Estimates for ideal, clean interfaces

- Fm-3m HoAs(100) on Fm-3m Ir2P(111): surrogate r²SCAN+rVV10 work of separation per unit area 2.3 J m-2
- film of Ta<sub>2</sub>Si(101) on LaLuO<sub>3</sub>(001): surrogate r²SCAN+rVV10 (remark: this method failed a lab check: work of separation) work of separation per unit area 2.2 J m-2
- film of hexagonal NbN(10-10) on SmRh(111): surrogate r²SCAN+rVV10 work of separation per unit area 2.6 J m-2
- film of SmSI(0001) on hexagonal ZnS(0001)B: surrogate r²SCAN+rVV10 work of separation per unit area 0.2 J m-2
- Zr(0001) on rock salt-type TiC(001): surrogate r²SCAN+rVV10 (remark: this method has passed no lab check, and failed one on pairs that react) interface separation energy 3.6 J m-2
- Cmcm ZrGe2(010) on I-42d ZnGeAs2(100): surrogate r²SCAN+rVV10 (remark: this method failed a lab check: work of separation) work of separation per unit area 1.6 J m-2
- P43212 SiO2(001) on P4/mbm RbAlF4(001): surrogate r²SCAN+rVV10 work of separation per unit area 0.4 J m-2
- P42/mnm RuO2(101) on Fm-3m HgF2(111): surrogate r²SCAN+rVV10 (remark: this method failed a lab check: work of separation) work of separation per unit area 1.5 J m-2
- film of Ti<sub>3</sub>Al(0001) on Pd<sub>3</sub>Sn(111): surrogate r²SCAN+rVV10 work of separation per unit area 4.3 J m-2
- Im-3m Cr(110) on Fm-3m KI(110): surrogate r²SCAN+rVV10 (remark: this method failed a lab check: work of separation) work of separation per unit area 0.7 J m-2
- film of Re(10-10) on BaSiO<sub>3</sub>(001): surrogate r²SCAN+rVV10 (remark: this method failed a lab check: work of separation) work of separation per unit area 1.5 J m-2
- R-3m NaInSe2(10-14) on P42/nmc ZrO2(001): surrogate r²SCAN+rVV10 work of separation per unit area 0.5 J m-2
- film of CuAu(001) on KYS<sub>2</sub>(10-14): surrogate r²SCAN+rVV10 (remark: this method failed a lab check: work of separation) work of separation per unit area 1.3 J m-2
- film of PdGa(100) on Hf(10-11): surrogate r²SCAN+rVV10 work of separation per unit area 3.3 J m-2
- CoAl(110) on antifluorite-type Li<sub>2</sub>O(110): surrogate r²SCAN+rVV10 (remark: this method failed a lab check: a work of adhesion's change between two substrates) interface separation energy 1.3 J m-2
- film of Cu<sub>3</sub>Au(110) on ZnSe<sub>2</sub>(100): surrogate r²SCAN+rVV10 (remark: this method failed a lab check: work of separation) work of separation per unit area 1.5 J m-2
- film of Ta<sub>5</sub>Si<sub>3</sub>(101) on BiNbO<sub>4</sub>(010): surrogate r²SCAN+rVV10 (remark: this method failed a lab check: work of separation) work of separation per unit area 2.6 J m-2
- film of PdSi(101) on Ti<sub>6</sub>Ge<sub>5</sub>(010): surrogate r²SCAN+rVV10 work of separation per unit area 2.8 J m-2
- film of Pt<sub>2</sub>Si(100) on Hf<sub>5</sub>Ge<sub>3</sub>(10-11): surrogate r²SCAN+rVV10 work of separation per unit area 3.5 J m-2
- P-3m1 Sb2Te(0001) on P63/mmc AlTi4N3(0001): surrogate r²SCAN+rVV10 work of separation per unit area 2.6 J m-2
- film of Rh(100) on TiNiSn(100): surrogate r²SCAN+rVV10 (remark: this method failed a lab check: work of separation) work of separation per unit area 4.5 J m-2
- Cu(001) on K-terminated cubic perovskite-type KMgF<sub>3</sub>(001): surrogate r²SCAN+rVV10 (remark: this method failed a lab check: a work of adhesion's change between two substrates) interface separation energy 0.3 J m-2
- film of AlTi<sub>4</sub>N<sub>3</sub>(0001) on hexagonal BN(0001): surrogate r²SCAN+rVV10 (remark: this method failed a lab check: work of separation) work of separation per unit area 0.9 J m-2
- F-43m LiAlGe(110) on F-43m AlSb(110): surrogate r²SCAN+rVV10 work of separation per unit area 1.6 J m-2
- film of PdAs<sub>2</sub>(111) on RuAl(110): surrogate r²SCAN+rVV10 work of separation per unit area 2.9 J m-2
- Fm-3m CdF2(110) on C2221 Y3TaO7(100): surrogate r²SCAN+rVV10 work of separation per unit area 1.6 J m-2
- film of Zr<sub>5</sub>Si<sub>3</sub>(10-10) on Na(100): surrogate r²SCAN+rVV10 work of separation per unit area 1.2 J m-2
- film of LaPd<sub>3</sub>(100) on LiTl(111): surrogate r²SCAN+rVV10 work of separation per unit area 2.6 J m-2
- Au(111) on OsO2(101) (rutile structure): surrogate r²SCAN+rVV10 (remark: this method has passed no lab check, and failed one on pairs that react) interface separation energy 1.4 J m-2
- Pna21 BiInO3(110) on Fm-3m GeTe(100): surrogate r²SCAN+rVV10 work of separation per unit area 0.6 J m-2
- Cmce Ga(111) on Cmce CoGe2(110): surrogate r²SCAN+rVV10 work of separation per unit area 2.5 J m-2
- film of LaCu<sub>2</sub>(10-11) on ScPt(111): surrogate r²SCAN+rVV10 work of separation per unit area 2.6 J m-2